At the ML-r²SCAN level, CaPd10Zn2 (Fmmm) shows a ρλ along the most favorable axis of 13 ×10⁻¹⁶ Ω m².
According to ML-r²SCAN, Nb2MoRh (P4/mmm) has a ρλ along the most favorable axis of 9 ×10⁻¹⁶ Ω m².
At the ML-r²SCAN+rVV10 level, GeNi2Po3 (P-3m1) shows a ρλ along the most favorable axis of 13 ×10⁻¹⁶ Ω m².
According to ML-r²SCAN, CoOAu (I4mm) has a ρλ along the most favorable axis of 14 ×10⁻¹⁶ Ω m².
According to ML-r²SCAN, TiNbZnIn (Pmmm) has a ρλ along the most favorable axis of 13 ×10⁻¹⁶ Ω m².
According to ML-r²SCAN, BaCa5Pt6 (P2/m) has a ρλ along the most favorable axis of 24 ×10⁻¹⁶ Ω m².
According to ML-r²SCAN, Tc4Os3Al (P-1) has a ρλ along the most favorable axis of 8 ×10⁻¹⁶ Ω m².
At the ML-r²SCAN level, Y4Rh5Sn4 (R3m) shows a ρλ along the most favorable axis of 20 ×10⁻¹⁶ Ω m².
At the ML-r²SCAN level, Cu7V3 (C2/m) shows a ρλ along the most favorable axis of 14 ×10⁻¹⁶ Ω m².
At the ML-r²SCAN level, La4Pt2In (Pbam) shows a ρλ along the most favorable axis of 22 ×10⁻¹⁶ Ω m².
According to ML-r²SCAN, Cu2IrGa (P4mm) has a ρλ along the most favorable axis of 10 ×10⁻¹⁶ Ω m².
At the ML-r²SCAN level, LaFeCoAg5Bi2Sb3 (P4mm) shows a ρλ along the most favorable axis of 24 ×10⁻¹⁶ Ω m².